ML estimates for known or invented materials (not simulated directly):

Calculations on a film of Lu3Al on amorphous Al2O3, with 2 interfacial O atoms per nm² with ML-r²SCAN (remark: a learned potential made the glass) yield an unrelaxed work of separation of 3.85 J/m^2.
Calculations on a film of largely disordered TcRh on amorphous ZrO2, with 4.5 interfacial O atoms per nm² with ML-r²SCAN (remark: a learned potential made the glass) yield an unrelaxed work of separation of 2.52 J/m^2.
Calculations on crystalline Sn3W on amorphous ZrO2 with ML-r²SCAN (remark: a learned potential made the glass) yield an unrelaxed work of separation of 0.67 J/m^2.
Calculations on Ga3Hf on amorphous ZrO2 with 7 O/nm² between them with ML-r²SCAN (remark: a learned potential made the glass) yield an unrelaxed work of separation of 3.42 J/m^2.
Calculations on crystalline MoIrC2 on amorphous ZrO2 with 7 O/nm² between them with ML-r²SCAN (remark: a learned potential made the glass) yield an unrelaxed work of separation of 2.72 J/m^2.
With ML-r²SCAN, we obtain for a film of crystalline Ta3TiN4 on amorphous HfO2 (remark: a learned potential made the glass) an unrelaxed work of separation of 1.28 J/m^2.
With ML-r²SCAN, we obtain for a film of AlIr on amorphous Al2O3, with 7 interfacial O atoms per nm² (remark: a learned potential made the glass) an unrelaxed work of separation of 3.10 J/m^2.
Calculations on a film of RuCr on amorphous HfO2 with ML-r²SCAN (remark: a learned potential made the glass) yield an unrelaxed work of separation of 2.58 J/m^2.
Calculations on a film of BaZr on amorphous Al2O3, with 2 interfacial O atoms per nm² with ML-r²SCAN (remark: a learned potential made the glass) yield an unrelaxed work of separation of 2.50 J/m^2.
With ML-r²SCAN, we obtain for a film of Ta3Ti on amorphous ZrO2, with 4.5 interfacial O atoms per nm² (remark: a learned potential made the glass) an unrelaxed work of separation of 3.63 J/m^2.
Calculations on a film of PtZr on amorphous HfSiO4, with 2 interfacial O atoms per nm² with ML-r²SCAN (remark: a learned potential made the glass) yield an unrelaxed work of separation of 2.37 J/m^2.
With ML-r²SCAN, we obtain for Y3Ir on amorphous ZrO2 (remark: a learned potential made the glass) an unrelaxed work of separation of 3.98 J/m^2.